At the ML-r2SCAN+rVV10 level, tantalum silicon titanium oxynitride glass (Si/(Ta+Si+Ti) = 0.34, Ti/(Ta+Si+Ti) = 0.29, N/(N+O) = 0.39) (remark: a learned potential made the glass) shows a formation energy per atom of -2.33 eV per atom.
At the ML-r2SCAN+rVV10 level, the B-terminated aluminum diboride (0001)–tungsten(110) interface (remark: this method failed a lab check) shows an ideal work of separation (W_sep) of 5.26 J m⁻².
According to ML-DFT (r2SCAN), the (231) surface of ReRh4 (I4/m) has a workfunction of 4.69 eV.
According to ML-r2SCAN, quasi-harmonic to first order, BiPO4 (Cmcm) has an average linear CTE at room temperature (r2SCAN) of 10.3 ppm/K.
According to ML-r2SCAN+rVV10, Ba2NaSnPb4Br15 (P-1) has a modulus of rigidity of 8.7 GPa.
According to ML-DFT (r2SCAN), a neutral missing Fe atom in Zr2FeSi (Amm2) (iron chemical potential at its upper limit) has a formation energy of 1.06 eV.
According to ML-r2SCAN+U, a neutral missing vanadium atom in VO(PO4) (Ama2) (vanadium chemical potential at its upper limit) has a formation energy of 13.05 eV.
At the ML-DFT (r2SCAN) level, titanium aluminum oxynitride glass (Al/(Ti+Al) = 0.38, N/(N+O) = 0.51) (remark: a learned potential made the glass) shows a static relative permittivity of 24.2.
According to an ML model of a learned potential, Ti0.57Si0.3Al0.13O1.94 glass has a density of 3.31 g/cc.
According to ML-DFT (r2SCAN), Pt2Ni5Zn2 (C2/m) has an estimated band gap of 0.00 eV.
At the ML-r2SCAN+rVV10 level, Mg(OAg)2 in bilayer form (remark: this method failed a lab check) shows an interfacial work of separation of 0.423 J m⁻².
At the ML-r2SCAN+rVV10 level, Ge0.16Te0.71Se0.13 glass (remark: a learned potential made the glass) shows a density of 5.32 g/cc.